C<sub>5</sub>H<sub>3</sub>ClCuN<sub>2</sub>O<sub>2</sub> (Pc) by ML-r2SCAN+U and HSE06 => static dielectric constant ε<sub>0</sub> 4.77
Ba6Sc2Ga4O15 (Cc) by ML-r²SCAN => static dielectric constant ε<sub>0</sub> 20.0
CaCrGe<sub>2</sub>O<sub>6</sub> (C2/c) by ML-r2SCAN+U and HSE06 => static dielectric constant ε<sub>0</sub> 9.7
Sb2SiSe5 (C2/m) by ML-r2SCAN+rVV10 and PBEsol => static dielectric constant ε<sub>0</sub> 30.6
BiAuS3 (P21/c) by ML-r2SCAN and r2SCAN+rVV10 => static dielectric constant ε<sub>0</sub> 30.6
CaCuW<sub>2</sub>O<sub>8</sub> (P-1) by ML-r²SCAN => static dielectric constant ε<sub>0</sub> 15.1
Ba<sub>2</sub>GeP<sub>2</sub> (P2<sub>1</sub>/c) by ML-r2SCAN and r2SCAN+rVV10 => static dielectric constant ε<sub>0</sub> 16.7
Rb3CdCl5 (P1) by ML-r2SCAN and r2SCAN+rVV10 => static dielectric constant ε<sub>0</sub> 5.97